All results below come from a machine-learned surrogate that estimates what the named method would give; none is a calculation or measurement. Some random noise has been added.

Entry for an interstitial W atom in the interfacial region of YCu5/Si(001) (remark: an idealized interface): ML-r2SCAN best-site segregation energy = -2.5 eV.
For a system consisting of one Co atom in an interstitial position located at the Si(110)/PtGe2 boundary (remark: an idealized interface), the ML-r2SCAN dopant segregation energy (positive if the dopant prefers the semiconductor interior to every interface site) is -1.62 eV.
Question: For an interstitial W atom located at the Si(110)/TaRh3 (relaxed from COD 1537859) boundary (remark: an idealized interface), what is the energy of segregation (dopant at the optimal interface site minus dopant in the semiconductor) in ML-r2SCAN? Answer: -2.15 eV.
Modelling a single vanadium interstitial at the buried interface of Co (hcp)-covered Ge(110) (remark: an idealized interface) with ML-r2SCAN, one finds that the interfacial dopant segregation energy is about -4.7 eV.
Note that the ML-r2SCAN interfacial segregation energy (energy at the preferred interface site, taking the semiconductor interior as zero) for a substitutional N atom at the interface between NiSb and Si(001) (remark: an idealized interface) is about -2.1 eV.
Note that the ML-r2SCAN segregation energy (energy change on moving the dopant from inside the semiconductor to its most stable interface site) for the C-on-Si substitution at the interface of SiGe(110) with an overlayer of Zr2Si (remark: an idealized interface) is about -1.89 eV.
This section concerns one Ga atom in place of a host Ge atom sitting between the Ca5Si3 film and the Ge(001) surface (remark: an idealized interface), whose energy of segregation (dopant at the optimal interface site minus dopant in the semiconductor) in ML-r2SCAN is -0.5 eV.
Within the ML-r2SCAN approximation, the segregation energy for the Cu_i defect in the interfacial region of La5Si3/Ge(001) (remark: an idealized interface) takes the value about -1.82 eV.
The ML-r2SCAN data give the interface segregation energy (lowest-energy interface site minus semiconductor bulk site) for the Ni3Si/SiGe(001) heterointerface hosting Ag at an interstitial site (remark: an idealized interface) as -2.6 eV.
ML-r2SCAN | Mg occupying one Ge site at the interface of ZrSi2 (C49) on Ge(110) (remark: an idealized interface) | minimum segregation energy (interface minus semiconductor interior, at the most favourable site) | -1.5 eV
Based on ML-r2SCAN, the dopant segregation energy (positive if the dopant prefers the semiconductor interior to every interface site) for one Co atom in an interstitial position at the Si(001) face beneath a layer of W (bcc) (remark: an idealized interface) is estimated at -2.5 eV.
Within ML-r2SCAN, the segregation energy per atom (most stable interface position minus a position inside the semiconductor) for one Cu atom in an interstitial position where GdSi (FeB type) meets Si(110) (remark: an idealized interface) comes to -1.6 eV.
Applied to a single Mo interstitial at the interface that Si(001) forms with amorphous Al2Mg2O5 (remark: an idealized interface; a learned potential made the glass), ML-r2SCAN gives the dopant segregation energy as 0.2 eV.
